Estimates, from a fitted model

intermetallic Nd2Zn5Bi's ML-estimated volume per atom V₀ is 21.6 Å³.
the scandium silver germanide ScAg2Ge's ML-estimated volume per atom V₀ is 17.64 Å³.
Ag4PF9's ML-estimated volume per atom V₀ is 14.97 Å³.
BiZnNa2C4O9's ML-estimated volume per atom V₀ is 12.94 Å³.
Cu0.1V0.9WO5's ML-estimated volume per atom V₀ is 14.13 Å³.
TbSbRuO's ML-estimated volume per atom V₀ is 17.97 Å³.
the magnesium erbium ruthenium oxide Mg3ErRu2O9's ML-estimated volume per atom V₀ is 10.73 Å³.
Na2Si8O17's ML-estimated volume per atom V₀ is 12.46 Å³.